Predictions of a model fitted to DFT for possibly hypothetical materials

Calculations on TiN(001) on orthorhombic perovskite-structured LaGaO3(100) with ML-r2SCAN+rVV10 with HSE06 band edges yield an electron barrier of 1.27 eV.
With ML-r2SCAN+rVV10 with HSE06 band edges, we obtain for Ag(001) on BaO-ended BaZrO3(001) (cubic perovskite structure) an electron barrier of 2.17 eV.
Calculations on Co(0001) on SiC(110) (zinc blende type) with ML-r2SCAN+rVV10 with HSE06 band edges yield an electron barrier of 0.56 eV.
With ML-r2SCAN+rVV10 with HSE06 band edges, we obtain for Ru(0001) on Ti-terminated orthorhombic perovskite-structured CaTiO3(010) an electron barrier of 0.59 eV.
Calculations on Sb(0001) on MoO3(100) (molybdite structure) with ML-r2SCAN+rVV10 with HSE06 band edges yield an electron barrier of 0.42 eV.
Calculations on Al(001) on zircon-structured ZrSiO4(100) with ML-r2SCAN+rVV10 with HSE06 band edges yield an electron barrier of 1.48 eV.
With ML-r2SCAN+rVV10 with HSE06 band edges, we obtain for Sb(0001) on spinel-structured ZnGa2O4(001) an electron barrier of 1.25 eV.
With ML-r2SCAN+rVV10 with HSE06 band edges, we obtain for Cu3Au(111) on wolframite-structured MgWO4(010) an electron barrier of 1.06 eV.
Calculations on Sb(0001) on zircon-structured HfSiO4(100) with ML-r2SCAN+rVV10 with HSE06 band edges yield an electron barrier of 2.67 eV.
Calculations on Al3Sc(111) on BaO-ended BaSnO3(001) (cubic perovskite structure) with ML-r2SCAN+rVV10 with HSE06 band edges yield an electron barrier of -0.64 eV.
Calculations on Au(001) on wurtzite-structured AlN(10−10) with ML-r2SCAN+rVV10 with HSE06 band edges yield an electron barrier of 3.43 eV.
Calculations on Pt(001) on NaTaO3(001) (orthorhombic perovskite structure) with ML-r2SCAN+rVV10 with HSE06 band edges yield an electron barrier of 0.96 eV.
Calculations on RuAl(110) on β-YF3-structured YF3(010) with ML-r2SCAN+rVV10 with HSE06 band edges yield an electron barrier of 3.68 eV.
With ML-r2SCAN+rVV10 with HSE06 band edges, we obtain for Ta(110) on Y2Si2O7(111) (thortveitite structure) an electron barrier of 1.94 eV.
With ML-r2SCAN+rVV10 with HSE06 band edges, we obtain for CuAu(101) on Li2O(110) (antifluorite structure) an electron barrier of 3.96 eV.
With ML-r2SCAN+rVV10 with HSE06 band edges, we obtain for Pb(111) on Zr-terminated orthorhombic perovskite-structured CaZrO3(010) an electron barrier of 2.15 eV.